These calculated values have been blurred a little, so none is exact.

The segregation energy ΔE_seg vs. bulk that approximate r2SCAN (Ansatz, unrelaxed) assigns to silicon contacted by amorphous Ti0.33Si0.67 (sample 2) with As in place of Si at site 1 of plane 1 (4 neighboring Si atoms) is -0.67 eV.
The approximate HSE06 data give the binding energy E_b (C(O)⁻² + Ta(Hf)⁻³ ⇌ (C(O)–Ta(Hf))⁻⁵, positive means attraction) for the C(O)-Ta(Hf) complex in polar orthorhombic HfO2 (#29) (remark: some electrons of C_O–Ta_Hf(-5) may be the host's own; C_O–Ta_Hf(-5) may not be converged; some electrons of Ta_Hf(-3) may be the host's own) as 0.15 eV.
Our approximate r2SCAN estimate of the Gibbs free energy of grain boundary segregation for Co with Cd in solid solution (700 K) is -1.01 eV.
When Zn0.3125Cd0.6875S0.0625Se0.5625Te0.375/Hg0.625Cd0.375Se0.875Te0.125 on GaSb(001) is treated with approximate HSE06 + spin-orbit coupling, the valence-band offset (first layer minus the second layer) is about -0.34 eV.
Density functional theory with approximate r2SCAN+rVV10 puts the interfacial work of separation for Pa-3 MgSe2(100) on Fm-3m SrTe(100) at 0.7 J m-2.
With approximate HSE06, the (0 0 1) in-plane migration barrier for interstitial copper (Cu(i)) diffusion in La2O3 (#164, hexagonal, charge state +2, unpaired electrons: 1) (remark: The lowest form's or the saddle's largest moves, in the smaller cell and then in HSE06, add up to over 0.8 Å, so HSE06's value is less sure) is about 0.3 eV.
Evaluating the binding energy E_b (Ge(Al)⁺¹ + La(Al)⁺¹ ⇌ (Ge(Al)–La(Al))⁺², positive means attraction) for the Ge(Al)-La(Al) complex in alpha-Al2O3 (#167) with approximate HSE06 gives about 0.2 eV.
According to approximate HSE06, the E_mig for 3D diffusion for vacancy-mediated indium diffusion on the cadmium sublattice in CdTe (#216, zinc-blende, charge state -1) equals about 1.19 eV.
The interface segregation energy with respect to a bulk-like site in InP obtained with approximate r2SCAN for carbon sitting on arsenic or phosphorus sites where the In0.5Ga0.5As layer meets the underlying InP(001) (1.43 × 10¹⁴ atoms per square centimeter) is -0.3 eV.
Method: approximate HSE06; property: binding energy E_b (p-type limit, E_F = E_v, positive means attraction); structure: the As(N)-N(i) complex in hexagonal GaN (remark: As_N–N_i(+3) has rearranged away from the named sites); value: about 1.45 eV.
Approximate r2SCAN metastable (0/+1) CTL above the VBM for Sb vacancy in zinc-blende GaSb (F-43m) (remark: v_Sb can rearrange into a lower defect): -0.21 eV.
Within the approximate r2SCAN with HSE06 band edges approximation, the p-type barrier height for a crystalline NbTaN2/HfO2 stack (remark: a learned potential made the glass; doubtful) takes the value about 4.87 eV.
Approximate r2SCAN+rVV10 with HSE06 band edges predicts the conduction-band offset (film minus the substrate) for the Sr3V2O8(0001)/AlInP2(100) [zincblende (110)] interface to be about 0.6 eV.
